These calculated values have been blurred a little, so none is exact

TiO2, W_Ti + V_Ti complex carrying total charge -2, anatase | approximate r2SCAN | migration enthalpy (along [1 0 0]): 2.93 eV
c-Si, nearest-neighbour pair of interstitial H and the Au-on-Si substitution | approximate HSE06 | depth of the -1/-2 level below the CBM: 0.02 eV